Estimates, from a fitted model

# ML-estimated volume modulus [GPa]; ML-estimated thermal conductivity k [W/(m K)]
TaTi₂Cr: 140 18
Na₁₀Ga₆Ge₃: 30 1.3
NdGa₃Rh: 100 15
MgWS4: 39 2.6
MgP₂: 51 7.2
CF2: 5.4 3.5
Na₀.₉₆Ca₀.₀₄Al₀.₉₆₈Mg₀.₀₃₂Si₂O₆: 140 5.8
C2/m Bi2TeBr: 36 0.71